Predictions of a model fitted to DFT (not calculations)

| Formula | Symmetry | Theory | Cohesion energy calculated with SO coupling [eV/atom] |
|---|---|---|---|
| TaAg₂Pt | P4/mmm, #123 | ML-r2SCAN | 4.8 |
| MgIn₄Al₄ | I4/mmm, #139 | ML-r2SCAN | 2.6 |
| La₂Mg₂Sn₃ | C2/m, #12 | ML-r2SCAN | 3.5 |
| Mg₃₂Si₈Ir₃Rh | P2₁/c, #14 | ML-r2SCAN | 2.9 |
| MgCoRhSn | F-43m, #216 | ML-r2SCAN | 4.0 |
| Sc₃TaGe₂C₂ | P3m1, #156 | ML-r2SCAN | 6.1 |
| PtSc₂In₆ | Immm, #71 | ML-r2SCAN | 3.4 |
| Cu₃Zn₃Ga | Cmmm, #65 | ML-r2SCAN | 2.8 |
| Ni₂Ru | C2/m, #12 | ML-r2SCAN | 5.0 |
| La₈Nb₉Ir₁₅PtAu₂ | Cmm2, #35 | ML-r2SCAN | 6.4 |
| Sr₂Mg₄SnGe₃ | P-4m2, #115 | ML-r2SCAN | 2.9 |
| LaOAgPd | Amm2 | ML-r2SCAN | 5.0 |
| HfZr₂Sn₃S₉ | I4, #79 | ML-r²SCAN+rVV10 | 4.9 |
| Ni₆IrO₃ | R-3, #148 | ML-r2SCAN | 4.6 |
| GaPo₂Al₆ | P321, #150 | ML-r2SCAN | 2.9 |
| BaSiTeO6 | P-31c | ML-r2SCAN | 5.2 |
| Ca2Pt2Sn | C2/c | ML-r2SCAN | 4.5 |
| Y₅Mg₇Sc₈Ag₄Ge₇ | P6₃mc, #186 | ML-r2SCAN | 3.9 |
| Mg3HfTi3 | P63/m | ML-r2SCAN | 3.5 |
| TiTaMn | C2/m | ML-r2SCAN | 5.1 |
| V12RhPt3 | P-6 | ML-r2SCAN | 5.2 |
| Sr2Pt3CuAs4 | P-4m2 | ML-r2SCAN | 4.2 |
| In₄SnS₇ | Pmn2₁, #31 | ML-r²SCAN+rVV10 | 3.5 |
| LaMg5TaFeNi3Ru | Pmmm | ML-r2SCAN | 3.8 |